film of Ni (111) on trigonal boria-type B2O3 (01−11) by ML-r²SCAN+rVV10 (remark: this method failed a lab check) → reversible work per unit area to separate the interface into two free surfaces 0.54 J/m^2
Ru(0001) on Ta2C(01−12) (anti-CdI2 structure) by ML-r²SCAN+rVV10 (remark: this method failed a lab check) → reversible work per unit area to separate the interface into two free surfaces 4.48 J/m^2